This document contains no calculations or measurements, only machine-learned estimates of what each named method would give. Some random noise has been added.

The ML-estimated r2SCAN number for the segregation energy (final minus initial energy as the dopant leaves the semiconductor interior for the best interface site) of the H interstitial at the plane of contact between HfIr3 and Si(111) (remark: an idealized interface) is -1.2 eV.
ML-estimated r2SCAN interfacial segregation energy for interstitial Zr at the interface between VSi2 and SiGe(001) (remark: an idealized interface): -3.00 eV.
For interstitial F at the interface of Si(001) with an overlayer of BaGe (remark: an idealized interface), the ML-estimated r2SCAN interface segregation energy is -3.5 eV.
When the Au interstitial at the junction of Cr3Si and SiGe(001) (remark: an idealized interface) is treated with ML-estimated r2SCAN, the bulk-to-interface segregation energy is -2.29 eV.
For the interface segregation energy (referenced to the dopant inside the semiconductor, negative if the best interface site attracts it) for the Hf interstitial at the buried interface of amorphous SiO1.22N0.52-covered Si(001) (remark: an idealized interface; a learned potential made the glass), the ML-estimated r2SCAN value is -1.2 eV.
With exchange and correlation described by ML-estimated r2SCAN, the best-site segregation energy for Sb at a site normally held by Si where Tm meets SiGe(001) (remark: an idealized interface) is -1.1 eV.
As for the Se_Si substitutional defect where AuAl2 meets Si(001) (remark: an idealized interface), the interfacial segregation energy (energy at the preferred interface site, taking the semiconductor interior as zero) with ML-estimated r2SCAN comes out at -2.11 eV.
For interstitial Pd at the buried interface of La-covered Si(001) (remark: an idealized interface), the dopant segregation energy (positive if the dopant prefers the semiconductor interior to every interface site) at the ML-estimated r2SCAN level of theory is about -1.3 eV.
The ML-estimated r2SCAN prediction for the segregation energy (dopant energy at the best interface site minus that inside the semiconductor) of Se on the Si sublattice at the junction of HfGe and SiGe(001) (remark: an idealized interface) is -2.6 eV.
When an interface between amorphous Al0.7Ca0.3O1.35 and SiGe3(001) containing an interstitial Cl atom (remark: an idealized interface; a learned potential made the glass) is treated with ML-estimated r2SCAN, the solute segregation energy (energy with the dopant at its preferred interface site less that with it in the semiconductor) is about -3.0 eV.
Note that the ML-estimated r2SCAN interfacial dopant segregation energy for one Cr atom in an interstitial position at the interface that Si(110) forms with Sb (remark: an idealized interface) is about -0.35 eV.
The ML-estimated r2SCAN result for the segregation energy per dopant atom of an interface between YGe (CrB type) and Si(001) containing interstitial vanadium (remark: an idealized interface) is -0.75 eV.
For the interface segregation energy for Cu at an interstitial site at an interface site in the Er5Si3/Si(001) stack (remark: an idealized interface), the ML-estimated r2SCAN value is -1.9 eV.
As for Ga at a site normally held by Si where NbGe2 meets Si(111) (remark: an idealized interface), the segregation energy (negative when the best interface site is more stable than a site inside the semiconductor) with ML-estimated r2SCAN comes out at about -0.97 eV.
Going by ML-estimated r2SCAN, the minimum segregation energy (interface minus semiconductor interior, at the most favourable site) for a single Sc interstitial placed at the Pt3Si-on-SiGe(110) interface (remark: an idealized interface) should be about -3.2 eV.
